## Ga2 Ir1 Rh1 Sr1 (P4/nmm)
ML-r2SCAN results
stiffness matrix element C$_{11}$: 159 GPa

## Sr2CaAl2BPd8 (C2/m)
ML-r2SCAN results
unscreened plasma energy of the conduction electrons: 3.59 eV

## F6 Fe1 Po1 (P$\bar{1}$)
ML-r2SCAN+U+rVV10 results
electron density-of-states effective mass: 1.63 m_e

## Zr2SBi (P42/mmc)
ML-r2SCAN results
cohesive energy: 5.07 eV/atom